MnInTiS₄ (#8) | ML-r²SCAN (remark: without LO-TO splitting) | top optical phonon 353 cm⁻¹
Hf₅Cu₃ (#123) | ML-r²SCAN | energy of formation -0.1 eV per atom
Mg₂ZnSb₂ (#9) | ML-r²SCAN | bulk modulus 46 GPa
ScSnS₃ (#148) | ML-r²SCAN+rVV10 | shear modulus 23 GPa
LuCuF₄ (#88), (112) surface plane | ML-r²SCAN | ionization potential 4.6 eV
In₅P₃S₃ (#25), at 300 K | ML-r²SCAN+rVV10 | isotopically pure lattice thermal conductivity 6 W/(m K)
copper aluminum diselenide (110)/K₂HgO₂(001) | ML-r²SCAN+rVV10 (remark: this method failed a lab check) | work of separation 0.2 J/m²
C₁₂H₁₁ClN₄O₂ (#2) | ML-r²SCAN+rVV10 | energy of formation -0.1 eV per atom
CuPt (#123), diffusion of interstitial Cu, path: the easiest | ML-r²SCAN on a learned potential's paths | migration barrier 0.2 eV
gadolinium tantalate (11-1) contacted by VRh₃(111) | ML-r²SCAN+rVV10 with HSE06 band edges (remark: this method failed a lab check; 4f levels left out) | electron barrier 1.9 eV
La2CoPtN (P4/mmm) | ML-r²SCAN | energy of formation -1.0 eV per atom
TaVCrC (P4/nmm) | ML-r²SCAN | energy of formation -0.3 eV per atom
Ag(001) on HfC(001) (rock salt structure) | ML-r²SCAN+rVV10 (remark: this method failed a lab check) | work of separation 1.7 J/m²
yttrium disilicate (#12), (010) surface plane, from the bulk band edges | ML-r²SCAN | ionization potential 5.5 eV
Na₇Sc₅Ni₂Bi₂ (#11) | ML-r²SCAN | plasma frequency 1.9 eV
nickel monosilicide on an aluminum nitride (000-1) substrate | ML-r²SCAN | interface energy 2.1 J/m²
Ba₂O(SeO₄) (#14), point defect Baᵢ, in the growth that favours it most | ML-r²SCAN with HSE06 band edges (remark: further charges may be stable) | formation energy with Fermi level in mid gap 3.6 eV
Li₃Eu₃GdP₆O₂₂ (#12) | ML-r²SCAN | bulk modulus 84 GPa
TiW on a-HfSiO₄, with 7 interfacial O atoms per nm² | ML-r²SCAN (remark: a learned potential made the glass; this method failed a lab check) | effective work function 4.3 eV
K4MgNp3O12 (Im-3m) | ML-r²SCAN+U and HSE06 | static permittivity 15
Tl₂Mo₂TeO₉ (#14) | ML-r²SCANh (remark: without LO-TO splitting) | top optical phonon 941 cm⁻¹
C5H3N3O5 (Pna21) | ML-r²SCAN, without spin-orbit coupling, over all directions | mean electron mass 7 electron masses
monolayer platinum disulfide/tungsten disilicide (110) interface | ML-r²SCAN+rVV10 | unrelaxed work of separation 1.4 J/m²
S in Cu at 500 K | ML-r²SCAN | free energy of segregation to grain boundaries -1.0 eV
LaTa₃O₆ (#193) | ML-HSE06 | estimated band gap 2.1 eV
Sr₂SnS₅ (#18), (001) surface plane | ML-r²SCAN | ionization potential 5.4 eV
C₂₅H₂₅BrO₅ (#1), (010) surface plane, from the bulk band edges | ML-r²SCAN+U | ionization potential 5.5 eV
Ca₅Au₂ on a silicon(001) substrate, with Se segregated at the interface | ML-r²SCAN with HSE06 band edges (remark: this method failed a lab check) | electron barrier 0.3 eV
Ru₂BrCl₃O₂ (#8) | ML-r²SCAN+rVV10 and HSE06 | static permittivity 12
HgBi₂Se₄ (#82), (114) surface plane | ML-r²SCAN+rVV10 | surface energy 0.4 J/m²
a-SiO₂–Ta₂O₅–MgO (57.3 mol% SiO₂, 27.4 mol% Ta₂O₅, 15.3 mol% MgO) | ML-r²SCAN (remark: a learned potential made the glass) | formation energy -2.9 eV/atom
TaTh₂AsSi₄ (#38), (010) surface plane | an ML model of the study of adsorption in HSE06 (starting from r²SCAN+rVV10's structures) | adsorption energy of S by HSE06 -1.9 eV